Machine-learning estimates, not calculations

crystal & method & remark & result \\
\hline
film of cubic SiC$_{2}$N$_{4}$(110) on cubic LiBr(110) & ML-predicted r²SCAN+rVV10 & - & work of interfacial separation 0.6 J m⁻² \\
film of hexagonal Ti(10$\bar{1}$1) on cubic Cu(111) & ML-predicted r²SCAN+rVV10 & - & work of interfacial separation 4 J m⁻² \\
film of orthorhombic Pd$_{7}$Se$_{4}$(010) on cubic CuI(110) & ML-predicted r²SCAN+rVV10 & this method failed a lab check: work of separation & work of interfacial separation 0.9 J m⁻² \\
Nb(110) on W2B(101) (CuAl2 structure) & ML-predicted r²SCAN+rVV10 & this method has passed no lab check, and failed one on pairs that react & work of separation (WoS) 5.4 J m⁻² \\
film of cubic PrB$_{6}$(111) on rhombohedral IrF$_{3}$(0001) & ML-predicted r²SCAN+rVV10 & this method failed a lab check: work of separation & work of interfacial separation 2.9 J m⁻² \\
I41/amd Mo2N(100) on Pm-3m CuAu3(110) & ML-predicted r²SCAN+rVV10 & - & work of interfacial separation 2.8 J m⁻² \\
film of cubic Nb$_{3}$Sn(100) on tetragonal SrMoO$_{4}$(001) & ML-predicted r²SCAN+rVV10 & this method failed a lab check: work of separation & work of interfacial separation 1.7 J m⁻² \\
film of cubic ZrN(100) on tetragonal ZnF$_{2}$(100) & ML-predicted r²SCAN+rVV10 & this method failed a lab check: work of separation & work of interfacial separation 1.9 J m⁻² \\
Sc(0001) on ScPO4(100) (zircon structure) & ML-predicted r²SCAN+rVV10 & this method failed a lab check: a work of adhesion's change between two substrates & work of separation (WoS) 1.5 J m⁻² \\
film of hexagonal Ru(0001) on orthorhombic Cu$_{2}$SnTe$_{3}$(121) & ML-predicted r²SCAN+rVV10 & - & work of interfacial separation 2.6 J m⁻² \\
Rh(001)/Bi$_{2}$O$_{3}$($\bar{1}$01) interface & ML-predicted r²SCAN+rVV10 & this method failed a lab check: a work of adhesion's change between two substrates & work of separation (WoS) 1.5 J m⁻² \\
Fm-3m Pb(111) on Fm-3m ZrO2(111) & ML-predicted r²SCAN+rVV10 & this method failed a lab check: work of separation & work of interfacial separation 0.6 J m⁻² \\
film of orthorhombic HfSi$_{2}$(010) on cubic MgS(100) & ML-predicted r²SCAN+rVV10 & this method failed a lab check: work of separation & work of interfacial separation 1.8 J m⁻² \\
P4/nmm ThOS(001) on F-43m ZnSe(100) & ML-predicted r²SCAN+rVV10 & - & work of interfacial separation 0.8 J m⁻² \\
film of cubic InP(110) on tetragonal LaCuOSe(102) & ML-predicted r²SCAN+rVV10 & - & work of interfacial separation 0.8 J m⁻² \\
P-421m AgYTe2(001) on I4/mmm Rb2CaH4(001) & ML-predicted r²SCAN+rVV10 & - & work of interfacial separation 0.3 J m⁻² \\